Approximate values from a learned model (not first-principles results):

We ran ML-r2SCAN+D3 on gallium-germanium-tellurium glass (3 at.% Ga, 31 at.% Ge and 66 at.% Te) (remark: a learned potential made the glass) and found that its formation energy is 0.04 eV/atom.
We ran ML-r2SCAN+D3 on amorphous Ge19As23Se43S15 (remark: a learned potential made the glass) and found that its formation energy is -0.11 eV/atom.
When Si16.2Al11.8Sc8.8O63.2 glass is calculated with ML-r2SCAN (remark: a learned potential made the glass), the formation energy is -3.15 eV/atom.
When silicon-antimony-sulfur glass (11 at.% Si, 24 at.% Sb and 65 at.% S) is calculated with ML-r2SCAN+D3 (remark: a learned potential made the glass), the formation energy is -0.35 eV/atom.
We ran ML-r2SCAN+D3 on amorphous Ge18Si16S20Sb46 (remark: a learned potential made the glass) and found that its formation energy is -0.03 eV/atom.
We ran ML-r2SCAN on amorphous La60As36Al4 oxynitride with 14% N (remark: a learned potential made the glass) and found that its formation energy is -2.82 eV/atom.
We ran ML-r2SCAN+D3 on gallium-silicon-tellurium-selenium glass (22 at.% Ga, 12 at.% Si, 40 at.% Te and 26 at.% Se) (remark: a learned potential made the glass) and found that its formation energy is -0.26 eV/atom.
When Si16.2Sc14.7Y5.9O63.2 glass is calculated with ML-r2SCAN (remark: a learned potential made the glass), the formation energy is -3.36 eV/atom.
We ran ML-r2SCAN+D3 on germanium-antimony-tellurium glass (37 at.% Ge, 26 at.% Sb and 37 at.% Te) (remark: a learned potential made the glass) and found that its formation energy is 0.06 eV/atom.
We ran ML-r2SCAN+D3 on GaTe3 glass (remark: a learned potential made the glass) and found that its formation energy is -0.12 eV/atom.
We ran ML-r2SCAN on amorphous Al61Si39 oxynitride with 27% N (remark: a learned potential made the glass) and found that its formation energy is -2.47 eV/atom.
When Sr17.6Al16.8Si4.6Ti2.9O58 glass is calculated with ML-r2SCAN (remark: a learned potential made the glass), the formation energy is -3.19 eV/atom.
We ran ML-r2SCAN on Mg23.3Ti6.8Ta5.2Si4.8O59.8 glass (remark: a learned potential made the glass) and found that its formation energy is -2.96 eV/atom.
We ran ML-r2SCAN on amorphous Mg69Si17Al14 oxide (remark: a learned potential made the glass) and found that its formation energy is -2.91 eV/atom.
We ran ML-r2SCAN on Si29.7Mg7.4O55.4N7.6 glass (remark: a learned potential made the glass) and found that its formation energy is -2.65 eV/atom.
We ran ML-r2SCAN+D3 on arsenic-antimony-tellurium-selenium glass (53 at.% As, 14 at.% Sb, 11 at.% Te and 22 at.% Se) (remark: a learned potential made the glass) and found that its formation energy is 0.05 eV/atom.
We ran ML-r2SCAN+D3 on gallium-germanium-tellurium-selenium glass (12 at.% Ga, 45 at.% Ge, 16 at.% Te and 27 at.% Se) (remark: a learned potential made the glass) and found that its formation energy is -0.11 eV/atom.
We ran ML-r2SCAN on Al19.9Si12Sc5.6O62.4 glass (remark: a learned potential made the glass) and found that its formation energy is -3.13 eV/atom.
We ran ML-r2SCAN+D3 on gallium-antimony-tellurium-selenium glass (6 at.% Ga, 21 at.% Sb, 60 at.% Te and 13 at.% Se) (remark: a learned potential made the glass) and found that its formation energy is -0.05 eV/atom.
When germanium-selenium-sulfur glass (20 at.% Ge, 57 at.% Se and 23 at.% S) is calculated with ML-r2SCAN+D3 (remark: a learned potential made the glass), the formation energy is -0.10 eV/atom.
When amorphous Si75Sc25 oxynitride with 9% N is calculated with ML-r2SCAN (remark: a learned potential made the glass), the formation energy is -2.89 eV/atom.
We ran ML-r2SCAN+D3 on gallium-germanium-selenium glass (6 at.% Ga, 31 at.% Ge and 63 at.% Se) (remark: a learned potential made the glass) and found that its formation energy is -0.24 eV/atom.
We ran ML-r2SCAN on amorphous Ti45Y37Si18 oxide (remark: a learned potential made the glass) and found that its formation energy is -3.27 eV/atom.
When germanium-arsenic-tellurium-selenium glass (15 at.% Ge, 49 at.% As, 9 at.% Te and 27 at.% Se) is calculated with ML-r2SCAN+D3 (remark: a learned potential made the glass), the formation energy is 0.02 eV/atom.